Crystal & Symmetry & Case & Functional & Remark & Result \\
\hline
SrTa4O11 & P6322 & - & ML-DFT (r2SCAN) & - & effective mass (holes) 3.6 m₀ \\
single-layer antimonene supported on Bi(0001) & - & - & ML-r²SCAN+rVV10 & - & rigid work of separation 0.31 J/m2 \\
SrO2 & I4/mmm & - & ML-DFT (r2SCAN) & - & electronic part of the relative permittivity (ε$_{el}$) 3.08 \\
(102)-oriented RbIn$_5$S$_8$ surface & P2$_1$2$_1$2$_1$, orthorhombic & from the bulk band edges & ML-DFT (r2SCAN) & - & ionization potential (IP) 6.14 eV \\
BaWO$_4$(001) [I4$_1$/a]/Sr$_2$B$_2$O$_5$(001) [P2$_1$/c] interface & - & - & ML-r²SCAN+rVV10 with HSE06 band edges & - & hole barrier from BaWO$_4$ into Sr$_2$B$_2$O$_5$ -0.90 eV \\
amorphous Ge31As9Si26Sb34 & - & - & ML-r²SCAN+D3 & a learned potential made the glass & formation energy -0.04 eV/atom \\
MoCoNi$_2$O$_6$ & Pc & (010) facet, from the bulk band edges & ML-hybrid DFT (HSE06) & - & ionization potential (IP) 6.76 eV \\
LiAuF$_4$ (lithium tetrafluoroaurate) & C2/c, monoclinic & - & ML-r²SCAN+rVV10 & - & effective mass (holes) 4.9 m₀ \\